Throughout this document, values are a machine-learned model's estimates of what the named functional would produce, not calculations or measurements. Some random noise has been added.

[ML-r2SCAN] The segregation energy (negative when the best interface site is more stable than a site inside the semiconductor) for the Zr5Te4/Si(110) heterointerface hosting interstitial vanadium (remark: an idealized interface) is -2.8 eV.
Question: For Fe at a site normally held by Si and a single Fe atom replacing Si on neighbouring sites in SiGe, ordered as zinc blende (the real alloy is random), what is the association energy (energy released on pairing, with all species neutral) in ML-HSE06? Answer: 0.40 eV.
What does ML-HSE06 give for the pair binding strength (energy by which the neutral pair lies below its separate neutral constituents) of the Si-on-S substitution and one Ge atom in place of a host Mo atom side by side in bulk 2H-MoS2? 1.2 eV.
Q: What is the ML-r2SCAN interfacial segregation energy for the Mo_i defect at the boundary between Si(001) and a film of Zr3In (relaxed from COD 1539279) (remark: an idealized interface)? A: -2.3 eV.
For a system consisting of a single Pt atom replacing C immediately neighbouring an interstitial O atom in C (Fd-3m), the ML-HSE06 pair dissociation energy (energy needed to split the neutral pair into isolated neutral defects) is about 2.3 eV.
The predicted binding energy (separated minus paired, all defects neutral) for a defect pair in rock-salt MgO with Ag occupying one Mg site next to Te at a site normally held by O, using ML-HSE06, is 1.6 eV.
At the ML-r2SCAN+rVV10 level, the relaxed separation work for B-ended rhombohedral MoB2-type MoB2(0001) coated with Na(110), with B at 1.00 monolayer coverage at the boundary (remark: this method has passed no lab check, and failed one on pairs that react) is about 1.7 J/m2.
When Ge containing Ag on a host lattice site and an interstitial Hf atom as nearest neighbours (remark: all defects neutral) is treated with ML-HSE06, the binding energy is 2.0 eV.
